crystal; symmetry; system; functional; remark; acceptor ionization energy (0/1-) [eV]
GeS; Pnma, #62; Dy dopant on a Ge site; ML-DFT-HSE06; "further charges may be stable; 4f levels left out"; 1.62
IrP2; P21/c; Si on P's site; ML-r2SCAN with HSE06 band edges; further charges may be stable; 0.00
MgAl₂O₄; Fd3̄m, #227; Li dopant on a Mg site; ML-r2SCAN with HSE06 band edges; further charges may be stable; 1.80
Ba₂Mg₃F₁₀; C2/m, #12; Sr dopant on a Ba site; ML-DFT-HSE06; further charges may be stable; 8.47
InNbO4; P2/c; Co on In's site; ML-DD-RSH-CAM; further charges may be stable; 2.46
HfSnC₆; P6₃mc, #186; missing Hf atom; ML-r2SCAN with HSE06 band edges; further charges may be stable; 0.67
VRuAs; F-43m; Sn on As's site; ML-r2SCAN with HSE06 band edges; further charges may be stable; 0.00
Ga2GeO5; Cmcm; Cu on Ge's site; ML-r2SCAN with HSE06 band edges; further charges may be stable; 2.29
Sr2Ge2Se5; P21/c; N on Se's site; ML-r2SCAN+rVV10 with HSE06 band edges; further charges may be stable; 0.56
BaSr₃O₄; Cmmm, #65; C dopant on an O site; ML-r2SCAN with HSE06 band edges; further charges may be stable; 3.02
Ag2CdGeSe4; I-42m; Co on Ge's site; ML-DD-RSH-CAM; further charges may be stable; 0.24
LiGaW2O8; P2/c; N on O's site; ML-DD-RSH-CAM; further charges may be stable; 2.91
BaLaCuS3; Pnma; Cu on La's site; ML-DD-RSH-CAM; further charges may be stable; 0.69
Ba₁₂TiO₈(O₂)₆; P4̄, #81; missing O atom; ML-r2SCAN with HSE06 band edges; further charges may be stable; 2.06
Sr₃(ScO₃)As; P6₃/mmc, #194; Ag dopant on a Sc site; ML-r2SCAN with HSE06 band edges; further charges may be stable; 0.52
AlPS₄; P4̄2c, #112; N dopant on a S site; ML-r2SCAN+rVV10 with HSE06 band edges; further charges may be stable; 1.23
Be2Cu10Si5Hg3Te6Se14; P-1; Cu vacancy; ML-r2SCAN with HSE06 band edges; further charges may be stable; 0.04
La₂GeSe₄; Fd3̄m, #227; antisite Ge on the Se sublattice; ML-DD-RSH-CAM; further charges may be stable; 1.22
BaZrO₃; R3̄c, #167; C dopant on an O site; ML-DFT-HSE06; further charges may be stable; 2.92
MgAl₂SiN₄; I4̄2m, #121; B dopant on a Si site; ML-r2SCAN with HSE06 band edges; further charges may be stable; 1.75
Al2S3; I41/amd; N on S's site; ML-r2SCAN with HSE06 band edges; further charges may be stable; 0.38
HgBeSe₂; Pna2₁, #33; Li dopant on a Hg site; ML-r2SCAN with HSE06 band edges; further charges may be stable; 0.06
RbCdCl₃; Pnma, #62; O dopant on a Cl site; ML-r2SCAN+rVV10 with HSE06 band edges; further charges may be stable; 2.15
BaSrZn₂O₂Se₂; P3m1, #156; Li dopant on a Zn site; ML-r2SCAN with HSE06 band edges; further charges may be stable; 0.60